Machine-learned estimates follow: all values approximate what the named method would give, and none is a calculation or measurement. Some random noise has been added.

When the NiAl(110)/V2C(111) (ζ-Fe2N type) stack with a sheet density of 3.0e14 F atoms per cm² between the layers (remark: this method has passed no lab check, and failed one on pairs that react) is treated with ML-predicted r2SCAN+rVV10, the impurity-modified work of separation is 1.6 J m⁻².
With the ML-predicted r2SCAN+rVV10 functional, the film-substrate work of separation (including relaxation, with the impurity remaining on the surface where it is more stable) for the RuAl(110)/WB(112) (α-MoB type) interface after the addition of an amount of N equivalent to 0.50 ML (remark: this method has passed no lab check, and failed one on pairs that react) works out to 2.7 J m⁻².
The relaxed separation work (lower of the values for leaving the impurity on the film or on the substrate) for the Nb(110)/Mo2C(111) (ζ-Fe2N type) stack with C at a coverage of 1/2 ML between the layers (remark: this method has passed no lab check, and failed one on pairs that react), according to ML-predicted r2SCAN+rVV10, is 4.07 J m⁻².
Result for the Al3Sc(111)/Ti-terminated TiB2(0001) (aluminium diboride type) interface after the addition of a sheet density of 1.9e14 Si atoms per cm² (remark: this method has passed no lab check, and failed one on pairs that react), ML-predicted r2SCAN+rVV10 level, work of separation (relaxed separated slabs minus the joined interface, per unit area, with the impurity on its preferred side): 3.5 J m⁻².
Entry for W(110) bonded to LaScO3(100) (orthorhombic perovskite type) with N at a dose of 4.4e14 cm^-2 in between (remark: not checked against measurements): ML-predicted r²SCAN work of adhesion (energy per area to part the interface into relaxed surfaces, leaving the impurity where the energy is lower) = about 1.5 J m⁻².
Applied to the Ag(111)/Ta3N5(110) (pseudobrookite type) boundary decorated with 3.6 atoms of N per square nanometre (remark: this method failed its lab check), ML-predicted r2SCAN+rVV10 gives the relaxed separation energy per unit area as 1.02 J m⁻².
Question: For CuPd(110)/VN(001) (rock salt type) with B at a dose of 1.3e15 cm^-2 between film and substrate (remark: not checked against measurements), what is the impurity-modified work of separation in ML-predicted r²SCAN? Answer: 1.4 J m⁻².
Evaluating the relaxed film-substrate work of separation for the Pb(001)/Pd2Si(10-11) (Fe2P type) stack with 1.4e15 atoms/cm² of Cl between the layers (remark: not checked against measurements) with ML-predicted r²SCAN gives 1.1 J m⁻².
ML-predicted r²SCAN | Ti(0001) on LaScO3(010) (orthorhombic perovskite type) with a sheet density of 1.2e15 Mg atoms per cm² trapped beneath the film (remark: not checked against measurements) | relaxed separation work (lower of the values for leaving the impurity on the film or on the substrate) | about 1.7 J m⁻²
